Formula & Space group & Case & Theory & Remark & Result \\
\hline
La₂O₂(SO₄) (lanthanum oxysulphate) & C2/c & substitutional C on the O site & ML-DFT-HSE06 & further charges may be stable & transition level above valence band (0/-1) 3.63 eV \\
Na₅GeAs₃ & P2₁/c & - & ML-DFT-r2SCAN & - & hole mass 1.20 m_e \\